* ZrTi4WO13 (space group C2/m), (131) surface, from the bulk band edges: ML-DFT (r2SCAN) ionization energy 7.51 eV